Surrogate-model predictions (not first-principles results):

formula	functional	remark	Young's modulus [GPa]
amorphous Sb62Sn14Te24	ML-r²SCAN+rVV10	a learned potential made the glass	30.3
amorphous Al78N22 at 2.661 g/cm³	ML-r²SCAN+rVV10	a learned potential made the glass	157
amorphous Si0.59Zn0.25Ge0.16O1.75	ML-r²SCAN+rVV10	a learned potential made the glass	61
amorphous W0.66Y0.34O2.49	ML-r²SCAN+rVV10	a learned potential made the glass	48.7
amorphous Se0.55Ge0.33Hf0.12	ML-r²SCAN+rVV10	a learned potential made the glass	29.8
W0.65Sn0.26In0.09 glass	ML-r2SCAN	a learned potential made the glass; the modulus is about 15% above a fully relaxed glass's	116
amorphous Y0.38Al0.38Ti0.24O1.62	ML-r²SCAN+rVV10	a learned potential made the glass	124
amorphous Si54Bi37Sn9 oxide	ML-r²SCAN+rVV10	a learned potential made the glass	59
amorphous Sn73Zn17Mg10 oxide	ML-r²SCAN+rVV10	a learned potential made the glass	125
amorphous silicon-nitrogen (59 at.% Si and 41 at.% N, 2.899 g/cm3)	ML-r²SCAN+rVV10	a learned potential made the glass	208
amorphous P0.52Li0.48O1.54	ML-r²SCAN+rVV10	a learned potential made the glass	54
amorphous Co69Zn23Ca8 oxide	ML-r²SCAN+rVV10	a learned potential made the glass	96